Estimates from a network trained on simulations (not simulated directly).

When the InAlSb (In content 62.5%)–InPSb (Sb content 37.5%) heterointerface grown on GaSb(110) is calculated with ML-HSE06+SOC (remark: this method failed a lab check), the electron barrier from In0.625Al0.375Sb into InP0.625Sb0.375 is -0.71 eV.

When the ordered CdSe0.2S0.8(01-18) surface [#160] is calculated with ML-r2SCAN meta-GGA, the surface energy σ is 0.45 J m⁻².

When the (11-22) surface plane of zirconium barium telluride (Zr5BaTe3) [#193] is calculated with ML-r2SCAN meta-GGA, the surface energy σ is 0.80 J m⁻².

We ran ML-r2SCAN meta-GGA on the (100) surface plane of copper hafnium phosphide (Cu2HfP3) [#12] and found that its surface energy σ is 0.73 J m⁻².